Surrogate-model predictions

* Pm-3m MgAu (110)/Fm-3m Pd (111) stack: ML-r²SCAN+rVV10 work of separation 3.2 J/m²
* Pnnm CuSe2 (010)/Fd-3m ZrMo2 (110) stack: ML-r²SCAN+rVV10 work of separation 3.9 J/m²
* Fd-3m Pd13Te3(100) on Cmcm NbB(010): ML-r²SCAN+rVV10 work of separation 5.2 J/m²
* Pnma Pt2Ge3(100) on P63/mmc Ti2AlC(0001): ML-r²SCAN+rVV10 work of separation 4.2 J/m²
* Pm-3m TmIn3 (100)/Immm Rb2PtS2 (001) stack: ML-r²SCAN+rVV10 (remark: this method failed a lab check: work of separation) work of separation 0.5 J/m²
* Fd-3m PrPt2 (111)/Fm-3m Ar (100) stack: ML-r²SCAN+rVV10 (remark: this method failed a lab check: work of separation) work of separation 0.3 J/m²
* Pnma PtSi (100)/C2/c SrAl4O7 (100) stack: ML-r²SCAN+rVV10 (remark: this method failed a lab check: work of separation) work of separation 0.9 J/m²
* P21/m Ta2Se3(10-1) on P-3m1 SiTe2(10-10): ML-r²SCAN+rVV10 work of separation 0.2 J/m²
* P6_3/mmc Ta4AlC3 (0001)/I4/mmm BaO2 (001) stack: ML-r²SCAN+rVV10 (remark: this method failed a lab check: work of separation) work of separation 5.4 J/m²
* Fm-3m Al (110)/Pnma LaLuO3 (100) stack: ML-r²SCAN+rVV10 (remark: this method failed a lab check: work of separation) work of separation 1.7 J/m²
* P6_3/mmc Sm (0001)/Pm-3n Mo3Si (111) stack: ML-r²SCAN+rVV10 work of separation 3.7 J/m²
* Fm-3m Pb (111)/Fm-3m TbN (100) stack: ML-r²SCAN+rVV10 (remark: this method failed a lab check: work of separation) work of separation 0.8 J/m²
* Pnma Ni2Si (101)/P6/mmm ZrB2 (11-20) stack: ML-r²SCAN+rVV10 work of separation 4.4 J/m²
* Pm-3m YbHg(110) on P21/m TaSe3(10-2): ML-r²SCAN+rVV10 work of separation 1.9 J/m²
* Fm-3m Co2MnSi (110)/Im-3m Li (110) stack: ML-r²SCAN+rVV10 work of separation 2.1 J/m²
* Fd-3m LaPt2 (110)/Fd-3m C (110) stack: ML-r²SCAN+rVV10 (remark: this method failed a lab check: work of separation) work of separation 3.4 J/m²
* I4/mmm NbPd3(001) on F-43m GaP(110): ML-r²SCAN+rVV10 (remark: this method failed a lab check: work of separation) work of separation 3 J/m²
* Pm-3m FeNi3(111) on Im-3m Cr(100): ML-r²SCAN+rVV10 work of separation 4.1 J/m²
* R-3m RbErO2 (0001)/P6_3/mmc AgCoO2 (0001) stack: ML-r²SCAN+rVV10 work of separation 0.7 J/m²
* I4_1/amd HfSiO4 (100)/P6_3cm GdInO3 (10-10) stack: ML-r²SCAN+rVV10 work of separation 2 J/m²
* Fm-3m Rh (100)/P4/mbm V3B2 (110) stack: ML-r²SCAN+rVV10 work of separation 6.4 J/m²
* Pm-3m PdCu3 (111)/Cmcm YSi (010) stack: ML-r²SCAN+rVV10 work of separation 2.9 J/m²
* P4_2/mnm CrO2 (100)/Pm-3m LiTl (110) stack: ML-r²SCAN+rVV10 work of separation 1.9 J/m²
* P6/mmm YSi2 (10-10)/Pm-3m ZrRu (111) stack: ML-r²SCAN+rVV10 work of separation 4.6 J/m²
* P63/mmc Ti2InN(0001) on P63/mmc Lu(10-11): ML-r²SCAN+rVV10 work of separation 3.2 J/m²
* P6_3/mmc Be (0001)/Pnma Co2Si (001) stack: ML-r²SCAN+rVV10 work of separation 3.5 J/m²
* Cd (0001)/Mo-ended Mo3Si (110): ML-r²SCAN+rVV10 (remark: this method has passed no lab check, and failed one on pairs that react) work of separation 2.7 J/m²
* P6_3/mmc Co (0001)/P-3m1 SiTe2 (0001) stack: ML-r²SCAN+rVV10 work of separation 1.9 J/m²
* Pm-3m VTc(111) on Cmcm TlI(001): ML-r²SCAN+rVV10 (remark: this method failed a lab check: work of separation) work of separation 1.5 J/m²
* Pm-3m ZrRh3(110) on Fd-3m MgCu2(110): ML-r²SCAN+rVV10 work of separation 4.1 J/m²
* Ir (111)/ThO2 (110): ML-r²SCAN+rVV10 (remark: this method failed a lab check: a work of adhesion's change between two substrates) work of separation 1.4 J/m²
* Fm-3m TaC (100)/Pa-3 MgTe2 (100) stack: ML-r²SCAN+rVV10 (remark: this method failed a lab check: work of separation) work of separation 0.8 J/m²